# Neural-network predictions (not first-principles results)

Mg2Mn19Pd3Br48 (R-3m) by ML-r2SCAN+U+rVV10 => effective hole mass parallel to the ab plane 4.0 m₀
MgPtCuIn (Pmmm) by ML-r²SCAN => unscreened Drude plasma frequency ħω_p 7.68 eV
Pd3PtCu3 (R-3) by ML-r²SCAN => unscreened Drude plasma frequency ħω_p 3.63 eV
CeSrSb2 (C2221) by ML-r2SCAN+rVV10 => ρ_calc 5.82 g/cm³